A fitted model's guesses for possibly hypothetical materials (not first-principles results)

When RbZnAuS2 (P1) (at 300 K) is calculated with ML-r2SCAN+rVV10, the lattice thermal conductivity without isotope scattering is 0.7 W/mK.
We ran ML-r2SCAN+rVV10 on C5H3BrO2 (Pna2_1) (T = 300 K) and found that its lattice thermal conductivity without isotope scattering is 1.5 W/mK.
When CsKCu2TeS (Pmmn) (T = 300 K) is calculated with ML-r2SCAN meta-GGA, the lattice thermal conductivity without isotope scattering is 0.6 W/mK.
When SrSn(PO4)2 (P-3) (T = 300 K) is calculated with ML-r2SCAN meta-GGA, the lattice thermal conductivity without isotope scattering is 1.6 W/mK.
When Zn2SnSiSb4 (I-4) is calculated with ML-r2SCAN meta-GGA, the average LTC at 300 K excluding isotope scattering, from r2SCAN Boltzmann transport calculations is 14 W/mK.
We ran ML-r2SCAN+rVV10 on HfPdSn intermetallic (F-43m) and found that its average LTC at 300 K excluding isotope scattering, from r2SCAN Boltzmann transport calculations is 17 W/mK.
We ran ML-r2SCAN meta-GGA on CsHgAlSe3 (cesium mercury aluminum selenide) (P2/m) and found that its average LTC at 300 K excluding isotope scattering, from r2SCAN Boltzmann transport calculations is 0.4 W/mK.
We ran ML-r2SCAN meta-GGA on InAlSnO5 (indium aluminum tin oxide) (C2/m) (T = 300 K) and found that its lattice thermal conductivity without isotope scattering is 14 W/mK.